Estimated by a model fitted to DFT

estimated HSE06 run on monoclinic ZrO2 in P21/c, Ca on Zr's site next to W on Zr's site finished: binding energy (positive means attraction) for Ca_Zr[-2] + W_Zr[0] → (Ca_Zr-W_Zr)[-2] = 0.15 eV
ML-HSE06 run on 2H-WS2, lutetium-for-tungsten substitution next to a lutetium-for-tungsten substitution finished: binding energy (positive means attraction) for Lu_W[-1] + Lu_W[-1] → (Lu_W-Lu_W)[-2] = -0.54 eV
estimated HSE06 run on wurtzite GaN in P63mc, Zr on Ga's site next to interstitial Be finished: binding energy (positive means attraction) for Fermi energy at the conduction band edge = -0.08 eV
ML-HSE06 run on ordered Hf0.5Zr0.5O2 in Pc, no. 7, yttrium-for-hafnium substitution next to a potassium-for-hafnium substitution, an ordered alloy finished: binding energy (positive means attraction) for Fermi level at the host's own trapped hole's level = 0.01 eV